# Learned estimates of DFT results

* a-Ta0.7Sc0.3O2.2/GaN interface: ML-r2SCAN with hybrid band edges (remark: a learned potential made the glass; this method failed a lab check) conduction band offset (Ta0.7Sc0.3O2.2 relative to GaN) 1.51 eV
* VN in contact with c-BN(110): ML-r2SCAN with HSE06 band edges (remark: this method failed a lab check) n-SBH 3.28 eV